Surrogate-model predictions

When a nearest-neighbor pair of an extra, interstitial Na atom and Zn substituting for Si in 4H-SiC is calculated with surrogate HSE06 (remark: shallow levels aren't counted), the energy of the 0/-1 transition above the valence band top is 0.54 eV.